Estimates, from a fitted model

# ML-estimated Young's modulus [GPa]; ML-estimated enthalpy of formation ΔH_f [eV/at.]; ML-estimated total thermal conductivity [W/(m K)]
MnCr₂B (P6₃/mmc) 345 -0.29 18
Hf0.4Nb0.6B2 541 -0.87 90
NaEr(PS₃)₂ 42.7 -1.08 1.1
HfRhSb (F4̄3m) 178 -1.03 10
LaAl₀.₂Co₄.₈ 111 -0.11 13
Sr(HO)2 48.4 -2.01 8
Ni₇AlB₂W₂Pt₃ 263 -0.35 13
Pr₂CuSe₄O₁₂ 63 -1.80 1.8
Mn0.93Fe0.07Sn0.1667Zn0.1667C0.3333 176 -0.11 3.7
Gd₀.₂₃Sm₀.₇₇Mn₂Ge₂ 143 -0.56 2.7
Fe₂.₅Ge₁.₅N₀.₈₆ 184 -0.14 6.1
Mo₃CuB₃ 413 -0.40 32
HfC₀.₇₇₆Si₀.₁₉₄ 347 -1.04 27
Al₀.₆₄In₀.₁₆Co₆.₃₂W₀.₈₈ 248 -0.07 17
Fe4B2O9 217 -2.02 10
CeZnBN 179 -1.02 5.6